A fitted model's guesses for possibly hypothetical materials.

With ML-r²SCAN, we obtain for ThTaGe2 (Pnma) a direction-averaged coefficient of linear thermal expansion (CLTE) at 300 K of 9 ppm/K.
Calculations on AlAg8 (I4/mmm) with ML-r2SCAN, quasi-harmonic to first order yield a mean linear thermal expansion coefficient at 300 K from r2SCAN of 20 ppm/K.
Calculations on tantalum monosulfide (P63/mmc) with ML-r²SCAN yield a direction-averaged coefficient of linear thermal expansion (CLTE) at 300 K of 9 ppm/K.
With ML-r²SCAN, we obtain for Ba8InCuPd6 (Cmcm) a direction-averaged coefficient of linear thermal expansion (CLTE) at 300 K of 18 ppm/K.